README: all listed values are machine-learned estimates of what the stated method would give and should not be cited as calculations or measurements. Some random noise has been added.

For an interface holding P at 4.6 atoms per nm² between Al(111) and ε-TaN-structured TaN(11-20) (remark: this method has passed no lab check, and failed one on pairs that react), we find the ML-predicted r²SCAN+rVV10 relaxed work of separation to be about 1.3 J/m2.
For the sequential binding energy (energy with which the preformed neutral cluster holds one further neutral interstitial) for the Zn_i defect added to the Mg4V cluster in elemental silicon, the ML-predicted hybrid DFT (HSE06) value is 3.1 eV.
For the sulfur–vacancy pair in germanium, the ML-predicted hybrid DFT (HSE06) pairing energy (neutral pair from neutral constituents, positive if bound) is about 2.15 eV.
The relaxed work of separation (cost per unit area of detaching the film, with the impurity on the more favourable face) obtained with ML-predicted r²SCAN+rVV10 for an overlayer of Ta(110) on MoSi-ended Mo<sub>3</sub>Si(001) with 4.2e14 C atoms per square centimetre at the buried interface (remark: this method has passed no lab check, and failed one on pairs that react) is about 4.3 J/m2.
ML-predicted r²SCAN+rVV10 puts the relaxed work of separation (impurity left on the energetically preferred surface) for the Sb(0001)/NiSi(111) interface with S at 1.14 monolayer coverage (remark: this method has passed no lab check, and failed one on pairs that react) at 0.4 J/m2.
The short answer is that the ML-predicted DFT (r2SCAN) work of separation (relaxed separated slabs minus the joined interface, per unit area, with the impurity on its preferred side) for Ga(010)/WSi<sub>2</sub>(101) with 11.1 atoms/nm² of C between film and substrate (remark: not checked against measurements) is about 1.44 J/m2.
For interstitial Cr at the junction of Ti<sub>0.6</sub>Zn<sub>0.4</sub>O<sub>1.6</sub> and SiGe(001) (remark: an idealized interface; a learned potential made the glass), ML-predicted DFT (r2SCAN) gives the interface segregation energy as -1.2 eV.
With the ML-predicted DFT (r2SCAN) functional, the segregation energy (energy change on moving the dopant from inside the semiconductor to its most stable interface site) for an interface between Y<sub>2</sub>C (relaxed from COD 1531888) and Si(001) containing the Nb interstitial (remark: an idealized interface) works out to -2.20 eV.
The ML-predicted r²SCAN+rVV10 number for the relaxed adhesion energy (work per area to split the interface, minimized over which surface keeps the impurity) of Nb(110) on HfSiO<sub>4</sub>(101) with 1.1e15 Mg atoms per square centimetre between them (remark: this method failed a lab check: a work of adhesion's change between two substrates) is 1.5 J/m2.
Modelling the N_Ge substitutional defect at the interface of CuZn (relaxed from COD 9008814) on Ge(001) (remark: an idealized interface) with ML-predicted DFT (r2SCAN), one finds that the segregation energy is -1.1 eV.
ML-predicted r²SCAN+rVV10 relaxed work of separation (cost per unit area of detaching the film, with the impurity on the more favourable face) for a film of Zr(0001) on TiSi(110) with F at a dose of 3.4e14 cm^-2 at the interface (remark: this method has passed no lab check, and failed one on pairs that react): 2.6 J/m2.
The short answer is that the ML-predicted hybrid DFT (HSE06) pair binding energy for neutral defects (positive means attraction) for Ta at an interstitial site next to Li on a lattice site in diamond cubic silicon (Fd3̄m, #227) is about 2.8 eV.
Note on the vacancy–bromine complex (V_Ga–Br_Sb) in zinc-blende gallium antimonide: binding energy for neutral pair from neutral constituents (positive if bound) with ML-predicted hybrid DFT (HSE06) is about 1.8 eV.
According to ML-predicted hybrid DFT (HSE06), the association energy for neutral defects (energy released on pairing) for the Li$_{\mathrm{Cu}}$–S$_{\mathrm{i}}$ pair in Cu$_2$O (dicopper oxide) (Pn$\bar{3}$m) equals about 0.6 eV.
Method: ML-predicted hybrid DFT (HSE06); property: binding energy (positive if they attract) (between neutral defects); structure: substitutional Ti neighboring the Zn interstitial in diamond cubic Si (Fd-3m); value: about 3.06 eV.
For the W(110)/B-ended HfB<sub>2</sub>(0001) interface with a sheet density of 1.4e15 C atoms per cm² (remark: this method has passed no lab check, and failed one on pairs that react), the interfacial work of separation (both surfaces relaxed, impurity retained by the one that binds it more strongly) expected from ML-predicted r²SCAN+rVV10 is about 2.6 J/m2.
ML-predicted DFT (r2SCAN) relaxed film-substrate work of separation for CuAu(101) in contact with SnO<sub>2</sub>(101) across an interface containing H at 4.4 atoms per nm² (remark: not checked against measurements): 0.65 J/m2.
Modelling the Pt_Ge–N_i pair in zinc-blende Si0.5Ge0.5 (chemically ordered alloy) with ML-predicted hybrid DFT (HSE06), one finds that the binding energy E_b for neutral pair from neutral constituents (energy released on pairing) is 1.3 eV.
